According to ML-r2SCAN with HSE06 band edges, ScPd on top of 4H-SiC(0001) (remark: this method failed a lab check) has an electron barrier of 1.36 eV.
At the ML-r2SCAN+rVV10 level, amorphous 47.1PbO·46GeO<sub>2</sub>·7Al<sub>2</sub>O<sub>3</sub> (remark: a learned potential made the glass) shows a Young's modulus of 42.2 GPa.
According to an ML model of a dielectric-dependent hybrid+SOC, BiGaO3/LaAl0.25Sc0.75O3 on SrTiO3(001) (remark: this method failed a lab check) has an electron barrier from the first layer into the second of 2.20 eV.
At the ML-r2SCAN with HSE06 band edges level, Hf2Ni on Si(001) (remark: this method failed a lab check) shows an electron barrier of 0.35 eV.
According to ML-DFT (r2SCAN), a dilute Zr impurity in Sr (strontium) (P6<sub>3</sub>/mmc, No. 194) has a heat of solution from its element of 1.26 eV.
At the ML-r2SCAN+rVV10 level, a-Sn<sub>6</sub>Sb<sub>31</sub>Te<sub>13</sub>Se<sub>50</sub> (remark: a learned potential made the glass) shows a density of 5.36 g/cm³.
At the ML-DFT (r2SCAN) level, Zr<sub>6</sub>PtRh<sub>5</sub> (C2/m, No. 12) shows an estimated band gap of 0.00 eV.
According to ML-DFT (r2SCAN), Y<sub>3</sub>Zr<sub>10</sub>Ga<sub>33</sub>Cu<sub>2</sub> (I4mm, No. 107) has a formation energy of -0.56 eV/atom.
At the ML-DFT (r2SCAN) level, Gd2IrTe (Cmcm) shows a formation energy of -1.20 eV/atom.
At the ML-r2SCAN+rVV10 level, Rb<sub>2</sub>HfMgCdAg<sub>2</sub>Se<sub>6</sub> (P2/m, No. 10) (temperature: 300) shows a mean lattice thermal conductivity with one isotope of each element at 300 K by the Boltzmann equation in r2SCAN of 0.68 W/(m K).
At the ML-DFT (r2SCAN) level, amorphous Mg86Sb14 oxide (remark: a learned potential made the glass) shows a static dielectric constant of 11.1.
At the ML-hybrid DFT (HSE06) level, amorphous Si68Al24Y8 oxide (remark: a learned potential made the glass) shows an estimated gap with tail states of 5.90 eV.
According to ML-r2SCAN+U, Ca2Mg3Ti2CrO9 (P-1) has a hole mass of 9.8 m_e.
At the ML-r2SCAN+rVV10 level, the (100) surface of CdGeO2 (Pna21) shows a surface energy of 0.49 J/m2.
At the ML-r2SCAN+rVV10 level, the (1-12) surface of Ni2N3O3F7 (P1) shows a surface energy of 0.41 J/m2.
At the ML-r2SCAN+rVV10 level, the (1 0 3) face of AgZnBSe<sub>3</sub> (I-42d, No. 122) shows a surface energy of 0.45 J/m2.
According to ML-r2SCAN and r2SCAN+rVV10, K3Tl21In8Te8Se24 (P1) has an electronic permittivity of 9.6.
According to ML-DFT (r2SCAN), the (1 0 3) face of Sc<sub>8</sub>Fe<sub>3</sub>Rh<sub>3</sub> (P4/mmm, No. 123) has a work function of 3.42 eV.
According to ML-DFT (r2SCAN), a dilute Al solute in Pt (Fm-3m) has a heat of solution from its element of -2.96 eV.
At the ML-DFT (r2SCAN) level, Y<sub>6</sub>CuNi<sub>2</sub> (C2/m, No. 12) shows an estimated band gap of 0.00 eV.
At the ML-r2SCAN+rVV10 with HSE06 band edges level, an AgAlTe<sub>2</sub>(110) (I-42d)/SiO<sub>2</sub>(10-11) (P3<sub>2</sub>21) junction, lattice match 2 shows a valence offset (film less substrate) of 3.76 eV.
According to ML-r2SCAN on a learned potential's paths, migration of the Ra vacancy in Ra<sub>3</sub>Sc<sub>2</sub>O<sub>5</sub>S (P4/mmm, No. 123) (ion charge: 2, path: the easiest) has a migration barrier of 2.11 eV.
At the ML-DFT (r2SCAN) level, NbB on top of AlN(000-1) shows an interface energy of 3.12 J/m².
At the ML-hybrid DFT (HSE06) level, BaIn<sub>2</sub>Mo<sub>4</sub>O<sub>16</sub> (C2/c, No. 15) shows an estimated band gap of 4.93 eV.